Estimated by a model fitted to DFT

ML-r2SCAN+rVV10 gives P63/mmc ScTe(10-13) on Pm-3m RuAl(111) a work of separation of 3.81 J/m².

ML-r2SCAN+rVV10 predicts that a cubic FeRh (111)/cubic LaNi₂ (100) stack has a work of separation of 3.38 J/m².

ML-r2SCAN+rVV10 gives an orthorhombic CaSO₄ (100)/hexagonal CaAgP (0001) stack a work of separation of 0.83 J/m².

ML-r2SCAN+rVV10 gives a trigonal La₂O₂Se (0001)/triclinic Ca₂V₂O₇ (101) stack a work of separation of 0.84 J/m².

ML-r2SCAN+rVV10 predicts that Pnma NiGe(101) on Pm-3m HfRu(110) has a work of separation of 3.72 J/m².

ML-r2SCAN+rVV10 predicts that a tetragonal Nb₃B₂ (100)/cubic LiZn (110) stack has a work of separation of 2.66 J/m².

ML-r2SCAN+rVV10 predicts that I41/amd YSi2(001) on Fm-3m Co2MnGe(100) has a work of separation of 4.9 J/m².

ML-r2SCAN+rVV10 gives a cubic CoGa (110)/marcasite-type CuSe₂ (101) stack a work of separation of 1.57 J/m².

ML-r2SCAN+rVV10 gives a bcc Na (111)/δ-Ni₂Si (001) stack a work of separation of 1.73 J/m².

ML-r2SCAN+rVV10 predicts that a cubic La (110)/cubic BaNbO₃ (100) stack has a work of separation of 2.65 J/m².

ML-r2SCAN+rVV10 gives an orthorhombic Y₄C₅ (110)/hexagonal Nb₂AlC (0001) stack a work of separation of 3.13 J/m².

ML-r2SCAN+rVV10 predicts that an antifluorite Na₂O (111)/hexagonal InGaO₃ (0001) stack has a work of separation of 0.89 J/m².

ML-r2SCAN+rVV10 predicts that a tetragonal TiAl (001)/hexagonal BaAgSb (0001) stack (remark: this method failed a lab check: work of separation) has a work of separation of 0.75 J/m².

ML-r2SCAN+rVV10 gives P4/mmm FePt(100) on I4/mmm Y2BiO2(101) a work of separation of 2.2 J/m².

ML-r2SCAN+rVV10 gives I41/a CaMoO4(101) on P-3m1 SrZn2As2(10-11) a work of separation of 0.67 J/m².

ML-r2SCAN+rVV10 predicts that I4/mcm Ir3Si(101) on P63/mmc Ta2GaC(0001) has a work of separation of 6.49 J/m².